Surrogate-model predictions

ML-estimated r2SCAN gives S_int, q = +2 in Si3N4 (β-phase) an energy barrier for diffusion (excluding formation) of 0.59 eV.
ML-estimated HSE06 gives a single Ga atom replacing Si in the first coordination shell of the Re_Si substitutional defect in α-quartz SiO2 (P3221) a charge-neutral pair binding energy of 4.08 eV.
ML-estimated HSE06 predicts that a F_i interstitial next to an extra, interstitial iron atom in monoclinic HfO2 (P21/c) has a pair binding energy for a Fermi level at mid-gap of 0.53 eV.
ML-predicted HSE06 predicts that Al on the Ga site paired with a Nb atom occupying a Ga site in hexagonal GaN has a binding energy (positive if they attract) (Al_Ga(0) + Nb_Ga(+2) → Al_Ga–Nb_Ga(+2)) of 0 eV.
ML-HSE06 gives Be on Si's site next to S on O's site in Si2N2O (Cmc21) (remark: shallow levels aren't counted) a -1/-2 charge-state transition energy above the VBM of 3.25 eV.
estimated HSE06 predicts that Mn substituting for Ga next to the F-on-O substitution in monoclinic Ga2O3 (remark: shallow levels aren't counted) has a +3/+2 transition level relative to the CBM (downward) of 4.08 eV.
ML-HSE06 gives N on O's site next to interstitial N in anatase TiO2 (I41/amd) (remark: shallow levels aren't counted) a +4/+2 level below the conduction band minimum of 1.49 eV.
estimated HSE06 predicts that Sc_i carrying total charge +1 in HfZrO4 (ordered ferroelectric) has an activation energy for migration of 2.06 eV.